README: all listed values are machine-learned estimates of what the stated method would give and should not be cited as calculations or measurements. Some random noise has been added.

Entry for the GdSi2 (ThSi2 type)/Si(110) interface with the Na_i defect (remark: an idealized interface): ML-estimated r2SCAN interfacial segregation energy = about -1.96 eV.
Here the work of separation for the Be(0001)/MgF2(101) (rutile structure) interface with S at an areal density of 4.9 nm^-2 (remark: this method failed a lab check: a work of adhesion's change between two substrates) is given by ML-estimated r2SCAN+rVV10 as about 0.3 J/m².
If ML-estimated HSE06 is used for silicon containing one Cu atom in an interstitial position and a substitutional Co atom as nearest neighbours, the resulting pair dissociation energy (energy needed to split the neutral pair into isolated neutral defects) is about 2.0 eV.
We report the ML-estimated HSE06 incremental binding energy (separate cluster and interstitial minus the combined complex, all neutral) for the defect in germanium made by adding the Cl_i defect to a complex of one vacancy and two P on adjoining lattice sites as about 2.9 eV.
We consider an interface between Tl and Ge(111) containing a single vanadium interstitial (remark: an idealized interface), for which the ML-estimated r2SCAN minimum segregation energy (interface minus semiconductor interior, at the most favourable site) is -1.5 eV.
ML-estimated HSE06 | Sb occupying one La site as a nearest neighbour of one O atom in an interstitial position in hexagonal La2O3 (remark: all defects neutral) | pairwise binding energy | 2.9 eV
The short answer is that the ML-estimated HSE06 pair dissociation energy (energy needed to split the neutral pair into isolated neutral defects) for the nearest-neighbour configuration of an interstitial Zn atom and interstitial F in litharge-type SnO is about 1.37 eV.
Modelling the W_i defect in the interfacial region of amorphous Al2O3/Si3Ge(001) (remark: an idealized interface; a learned potential made the glass) with ML-estimated r2SCAN, one finds that the interfacial segregation energy (energy at the preferred interface site, taking the semiconductor interior as zero) is -0.1 eV.
Within the ML-estimated r2SCAN+rVV10 approximation, the interfacial work of separation (both surfaces relaxed, impurity retained by the one that binds it more strongly) for the interface between Cu(111) and Ta-ended tungsten carbide-type TaN(0001) containing B at a dose of 1.3e15 cm^-2 (remark: this method has passed no lab check, and failed one on pairs that react) takes the value 3.20 J/m2.
